Estimates from a network trained on simulations (not calculations)

ML-r²SCAN run on Mo₃UN₄ [No. 155] finished: bulk modulus K = 293 GPa
ML-r²SCAN run on Al₃CuPd [No. 3] finished: modulus of elasticity in shear = 72 GPa
ML-r2SCAN on a learned potential's paths run on MoK₂As₂O₉ [No. 14], O diffusion via vacancies, ion charge: -2, path: the easiest finished: diffusion barrier = 0.72 eV
ML-r²SCAN run on SbGaO₂ [No. 166] finished: unscreened plasma frequency = 6.10 eV
ML-PBEsol run on TaInZn₂O₆ [No. 146] finished: bulk modulus K = 176 GPa
ML-r²SCAN run on Zn₄Fe₃ [No. 71], (0 0 1) facet finished: work function φ = 4.15 eV
ML-r²SCAN run on TaRhRa₂O₆ [No. 225] finished: effective hole mass = 3.00 mₑ
ML-r²SCAN run on Cu₂ScBaGe [No. 115] finished: bulk modulus K = 58 GPa
ML-r²SCAN run on HfH2 on Si(001) finished: interfacial energy = 1.05 J/m²
ML-r²SCAN run on Pt₄LaO₂ [No. 227] finished: unscreened plasma frequency = 2.99 eV
ML-r²SCAN run on Th₂₄Si₈BC₇ [No. 111] finished: bulk modulus K = 91 GPa
ML-r2SCAN with HSE06 band edges run on HfGe₂/diamond(110) interface (remark: this method failed a lab check) finished: n-type SBH = 4.25 eV
ML-r²SCAN run on Cu₁₀Al₅LiGe₃S₁₉ [No. 9], (1 0 0) facet finished: surface energy per unit area = 0.57 J/m²
ML-r2SCAN+rVV10 run on Im-3m Mo(110) on Cmcm Ca2Ta2O7(010) (remark: this method failed a lab check) finished: work of separation = 1.21 J/m²
ML-r²SCAN run on Bi₁₆CaBa₇O₄₈ [No. 162] (remark: without LO-TO splitting) finished: top zone-centre optical mode = 631 cm⁻¹
ML-r²SCAN run on a-Ni₇₅B₁₈Zr₇ (remark: a learned potential made the glass) finished: formation energy = -0.16 eV atom⁻¹